Properties predicted by machine learning for materials that may not exist (not calculations).

Fe5Sr(PO4)6 (R3)
functional: ML-r²SCAN+U
bulk modulus B: 122 GPa